Li₄MnZn₂Ni₃O₁₂ in No. 8 was studied in ML-HSE06 hybrid DFT, where its estimated lowest direct bandgap equals 1.97 eV.
Within ML-r2SCAN meta-GGA, Cu₃GaTe₂Br₂ in No. 115 is found to have an estimated lowest direct bandgap of 0.51 eV.
Within ML-r2SCAN meta-GGA, LiNaCa₆Si₂As₂ in No. 10 is found to have an estimated lowest direct bandgap of 0.76 eV.
Within ML-r2SCAN+rVV10, Cs₄ZrTe₄ in No. 121 is found to have an estimated lowest direct bandgap of 2.48 eV.
BaI2 in P-3m1 was studied in ML-HSE06+D3, where its estimated lowest direct bandgap equals 4.68 eV.
Within ML-HSE06 hybrid DFT, α-CaZn₂(PO₄)₂ is found to have an estimated lowest direct bandgap of 5.98 eV.
Na₂(NH₃)₃SnC₃N₃ in No. 36 was studied in ML-HSE06 hybrid DFT, where its estimated lowest direct bandgap equals 2.40 eV.
C₁₅H₇N₃S₂ in No. 11 was studied in ML-r2SCAN+rVV10, where its estimated lowest direct bandgap equals 1.66 eV.
GaSnTaO6 in Pnc2 was studied in ML-r2SCAN+rVV10, where its estimated lowest direct bandgap equals 3.59 eV.
Within ML-r2SCAN+rVV10, N₆H₅F in No. 96 is found to have an estimated lowest direct bandgap of 5.43 eV.
Within ML-r2SCAN meta-GGA, Sm₂CoO₄ in No. 139 (remark: 4f levels left out) is found to have an estimated lowest direct bandgap of 1.13 eV.
Ba4SbAsCl2 in P2/m was studied in ML-r2SCAN+rVV10, where its estimated lowest direct bandgap equals 1.06 eV.
SrNiBeSe₃ in No. 12 was studied in ML-r2SCAN+rVV10, where its estimated lowest direct bandgap equals 0.68 eV.
C8H10N4OS2 in P21 was studied in ML-r2SCAN+rVV10, where its estimated lowest direct bandgap equals 2.71 eV.
Within ML-HSE06 hybrid DFT, BaLu₃AlO₇ in No. 227 is found to have an estimated lowest direct bandgap of 4.78 eV.
Within ML-HSE06 hybrid DFT, Sn₅BiH₃O₃ in No. 42 is found to have an estimated lowest direct bandgap of 1.52 eV.
Within ML-r2SCAN+rVV10, Ca₄BiO₆ in No. 146 is found to have an estimated lowest direct bandgap of 1.17 eV.
Within ML-HSE06 hybrid DFT, Ra2EuV2O8 in R-3m is found to have an estimated lowest direct bandgap of 1.68 eV.
Within ML-HSE06 hybrid DFT, Ca7Hf(BO3)6 in R-3 is found to have an estimated lowest direct bandgap of 6.42 eV.
Within ML-HSE06 hybrid DFT, Tl₃Ni₂NbO₆ in No. 12 is found to have an estimated lowest direct bandgap of 1.89 eV.
Within ML-r2SCAN meta-GGA, CoNbO₄ in No. 12 is found to have an estimated lowest direct bandgap of 1.34 eV.
Within ML-HSE06 hybrid DFT, Ba₄CeSi₃O₁₂ in No. 12 is found to have an estimated lowest direct bandgap of 3.96 eV.
Within ML-r2SCAN+rVV10, TeO in No. 1 is found to have an estimated lowest direct bandgap of 1.55 eV.
Within ML-r2SCAN+U, NiNbO₄ in No. 12 is found to have an estimated lowest direct bandgap of 0.67 eV.
Within ML-HSE06 hybrid DFT, BaSeO₄ in No. 141 is found to have an estimated lowest direct bandgap of 6.00 eV.
BaSO₄ in No. 194 was studied in ML-r2SCAN+U, where its estimated lowest direct bandgap equals 6.06 eV.
NaAgPb₂F₆ in No. 148 was studied in ML-r2SCAN meta-GGA, where its estimated lowest direct bandgap equals 3.81 eV.
Within ML-HSE06 hybrid DFT, KNa2AgBr6 in P1 is found to have an estimated lowest direct bandgap of 1.29 eV.
Rb6BaNb3Br14F6 in I4/mmm was studied in ML-r2SCAN+rVV10, where its estimated lowest direct bandgap equals 0.74 eV.
K₂In₄Si₉ON₁₆ in No. 8 was studied in ML-r2SCAN meta-GGA, where its estimated lowest direct bandgap equals 2.46 eV.
Within ML-r2SCAN+U, SrCa₂Np₂O₈ in No. 148 is found to have an estimated lowest direct bandgap of 1.45 eV.
AlH₃₆C₂₆Se₂N in No. 15 was studied in ML-r2SCAN+rVV10, where its estimated lowest direct bandgap equals 3.29 eV.